Output of a DFT surrogate for materials that may not exist

formula & method & remark & W_sep [J/m^2] \\
\hline
CuAu (101) coating on Ta2C (0001) (anti-CdI2 structure) & ML-r2SCAN+rVV10 & this method failed a lab check & 4.17 \\
Ni (001) coating on NaF (110) (rock salt structure) & ML-r2SCAN+rVV10 & this method failed a lab check & 0.76 \\